At the ML-r2SCAN meta-GGA level, Se solute in Al at 650 K shows a free energy of segregation to grain boundaries of -0.9 eV.

According to ML-r2SCAN meta-GGA, B solute in Ru at 500 K has a free energy of segregation to grain boundaries of -1.7 eV.